README: all listed values are machine-learned estimates of what the stated method would give and should not be cited as calculations or measurements. Some random noise has been added.

Within ML-estimated HSE06, the binding energy (separated minus paired, all defects neutral) for the nearest-neighbour configuration of Br on the Se sublattice and Pt at an interstitial site in bulk 2H-WSe2 comes to 0.4 eV.
If you need the pair dissociation energy (energy needed to split the neutral pair into isolated neutral defects) for the nearest-neighbour pair of an added Al atom on top of the layer and an added Sc atom on top of the layer in monolayer WSe2, ML-estimated HSE06 gives 1.3 eV.
At the ML-estimated HSE06 level, the pair dissociation energy (energy needed to split the neutral pair into isolated neutral defects) for a single Cu vacancy next to Ti occupying one Cu site in cuprite Cu2O is 2.0 eV.
Entry for one Sc atom in an interstitial position and the Si_Ge substitutional defect in adjacent positions in the quartz-type GeO2 lattice: ML-estimated HSE06 pairing energy (isolated neutral defects minus neutral pair, positive if bound) = 1.0 eV.
Modelling a single Ti adatom and the N-on-Se substitution on neighbouring sites in monolayer MoSe2 (remark: all defects neutral) with ML-estimated HSE06, one finds that the pairwise binding energy is about 2.9 eV.
This section concerns the centre in In0.5Ga0.5As, with In and Ga in alternate (001) planes (the real alloy is mostly random) resulting from the capture of the Ag interstitial by a vacancy left by a missing Ga atom, whose binding energy (drop in energy from two distant neutral defects to one neutral pair) in ML-estimated HSE06 is about 2.3 eV.
Modelling the 1NN complex of Hf at an interstitial site with the H_i defect in tetragonal SrTiO3 with ML-estimated HSE06, one finds that the neutral binding energy (referenced to the two isolated neutral defects, positive if pairing is favoured) is 0.16 eV.
[ML-estimated HSE06] The neutral-pair binding energy for the Mn_W substitutional defect adjacent to the As_S substitutional defect in monolayer WS2 is about 1.3 eV.
